Estimated by a model fitted to DFT

Formula	Symmetry	System	Method	Migration barrier [eV]
TaC	Fm-3m	Lu migration by the vacancy mechanism, rock-salt, on Ta's site, paired with a vacancy of Ta	estimated r2SCAN meta-GGA	4.96